Surrogate-model predictions

[estimated r²SCAN+rVV10] hexagonal NbSi2(0001) on a cubic YNi2(111) substrate: ideal work of separation = 3.63 J/m^2
[estimated r²SCAN+rVV10] trigonal Sb2Te(0001) on a hexagonal Li3P(0001) substrate (remark: this method failed a lab check: work of separation): ideal work of separation = 0.48 J/m^2
[estimated r²SCAN+rVV10] P4/mmm MnPt(001) on P6/mmm TaB2(10-11): ideal work of separation = 3.72 J/m^2
[estimated r²SCAN+rVV10] orthorhombic Pd3B(110) on a tetragonal PdHg(101) substrate: ideal work of separation = 2.66 J/m^2
[estimated r²SCAN+rVV10] TiO2(101) (P42/mnm) on a trigonal MgO2H2(0001) substrate: ideal work of separation = 0.45 J/m^2
[estimated r²SCAN+rVV10] Pm-3m HfRu(110) on I-42d ZnSnP2(110) (remark: this method failed a lab check: work of separation): ideal work of separation = 2.82 J/m^2
[estimated r²SCAN+rVV10] tetragonal CaCrO4(110) on a cubic Cu2O(111) substrate: ideal work of separation = 1.12 J/m^2
[estimated r²SCAN+rVV10] CuPd(110) on HfN(110) (rock salt structure) (remark: this method has passed no lab check, and failed one on pairs that react): ideal work of separation = 3.69 J/m^2
[estimated r²SCAN+rVV10] monoclinic MoTe2(001) on an orthorhombic YGe(111) substrate: ideal work of separation = 0.75 J/m^2
[estimated r²SCAN+rVV10] cubic MgCu2(111) on a rhombohedral CaCN2(11-20) substrate (remark: this method failed a lab check: work of separation): ideal work of separation = 0.85 J/m^2
[estimated r²SCAN+rVV10] cubic TiN(100) on a rhombohedral NaYS2(0001) substrate (remark: this method failed a lab check: work of separation): ideal work of separation = 0.32 J/m^2
[estimated r²SCAN+rVV10] interface between Zn(0001) and B-type pentoxide-structured Ta2O5(100) (remark: this method failed a lab check: a work of adhesion's change between two substrates): ideal work of separation = 0.45 J/m^2
[estimated r²SCAN+rVV10] orthorhombic TaB(010) on a rhombohedral Bi(01-12) substrate: ideal work of separation = 2.86 J/m^2
[estimated r²SCAN+rVV10] Pnma Ru2Si(010) on Fm-3m Na2Te(110) (remark: this method failed a lab check: work of separation): ideal work of separation = 1.23 J/m^2
[estimated r²SCAN+rVV10] interface between Nb(110) and ζ-Fe2N-structured Mo2C(110) (remark: this method has passed no lab check, and failed one on pairs that react): ideal work of separation = 4.52 J/m^2
[estimated r²SCAN+rVV10] rhombohedral Bi(01-12) on a rhombohedral NaHF2(11-20) substrate (remark: this method failed a lab check: work of separation): ideal work of separation = 0.2 J/m^2